# Estimates from a network trained on simulations for materials that may not exist (not calculations)

rhombohedral MoHf2N in R-3m, no. 166, neutral point defect V_N, under nitrogen-rich conditions; ML-r2SCAN meta-GGA; defect formation energy: 4.05 eV
melt-quenched amorphous TiO2-Y2O3 (31.6 mol% Y2O3, balance TiO2); ML-r2SCAN+rVV10 (remark: a learned potential made the glass); Young's modulus: 120 GPa
C3H3As3O2 in Pm-3m; ML-r2SCAN+rVV10; mean electron mass: 0.52 electron masses
Mn2Ga2CoIr3 in P4/mmm, neutral Ga vacancy, Ga-rich; ML-r2SCAN meta-GGA; defect formation energy: 2.21 eV